Estimates, from a fitted model

The reference value for the ML-estimated polycrystalline bulk modulus of Ni3Al2(GeO4)3 is 220 GPa.